Approximate values from a learned model for materials that may not exist

When the dilute limit of Si doping in silver is calculated with ML-r2SCAN, the solution enthalpy referenced to the pure solute element is 0.88 eV.